{"compound": "Co1 Mn1 Pt1 Sn1", "space_group": "F-43m, no. 216", "method": "ML-r2SCAN", "predicted band gap E_g [eV]": 0.0}
{"compound": "Fe32Ni22W6Zr40 metallic glass", "method": "ML-r2SCAN", "remark": "a learned potential made the glass", "material density [g/cm^3]": 8.1}
{"compound": "RbIO2F2", "space_group": "Pca21", "method": "ML-r²SCAN+U", "ΔH_f [eV per atom]": -1.6}
{"compound": "F1 Sn2 Y1", "space_group": "P4/mmm, no. 123", "system": "(111) facet", "method": "ML-r2SCAN", "E_surf [J/m2]": 0.4}